Ca4Al2Si2O11 (space group C2), As_Si defect by ML-HSE06 (remark: further charges may be stable) => (0/−1) defect level above the top of the valence band 3.71 eV
Mg2TeSe (space group Cm), Ni on Mg's site by ML-r²SCAN+rVV10 with HSE06 band edges (remark: further charges may be stable) => (0/−1) defect level above the top of the valence band 1.97 eV
Ca5Si2N6 (space group C2/m), Fe_Ca defect by ML-r²SCAN with HSE06 band edges (remark: further charges may be stable) => (0/−1) defect level above the top of the valence band 3.05 eV
GeS2 (space group P42/nmc), As_S defect by ML-r²SCAN+rVV10 with HSE06 band edges (remark: further charges may be stable) => (0/−1) defect level above the top of the valence band 1.57 eV
TiSn2O4 (space group P42/mbc), Al_Sn defect by ML-DD-RSH-CAM (remark: further charges may be stable) => (0/−1) defect level above the top of the valence band 1.97 eV
Hg2P2O7·2H2O (space group P-1), Ni on Hg's site by ML-DD-RSH-CAM (remark: further charges may be stable) => (0/−1) defect level above the top of the valence band 4.77 eV
CuMgGaSe3 (space group P1), Cu on Mg's site by ML-DD-RSH-CAM (remark: further charges may be stable) => (0/−1) defect level above the top of the valence band 1.24 eV
Ba2Sn3O8 (space group C2/m), Mg_Sn defect by ML-HSE06 (remark: further charges may be stable) => (0/−1) defect level above the top of the valence band 1.23 eV